Approximate values from a learned model for possibly hypothetical materials

[ML-r2SCAN0] Ge1 O4 Tc1 in No. 65 (remark: without LO-TO splitting): highest Γ-point phonon frequency = 836 cm^-1